Estimates, from a fitted model

# ML-estimated formation enthalpy [eV/atom]; ML-estimated Debye temperature [K]
SmCd12 is -0.12 210
CuH6SeO7 is -1.0 360
CaBi is -0.9 170
Cs2Se is -1.3 110
Se8O is -0.08 150
Pr0.25Nd0.75FeO2.985 is -2.8 470
Sc2Ni is -0.38 310
C14 YRu2 is -0.26 260
GeC is 0.12 740
TiGe is -0.68 470
Rb2Te2NF15 is -2.1 170
Eu2AlI7 is -1.5 110
La3Er3Ag7SbS15 is -1.3 230
Sc0.89Hf0.11Al3 is -0.47 560
ZnH2 is 0.04 330
ZnPt2 is -0.40 270
NiGe3 is -0.15 360
As4Ge3 is -0.07 280
Ca6Cl4O2 is -2.5 360
CoFe2 (P63/mmc) is -0.08 470
SrLi3Ca2N3 is -0.71 480
Cs9TlCd6Cl22 is -1.8 170
Gd7InGe4O20 is -3.0 370
ReBr2 is -0.38 140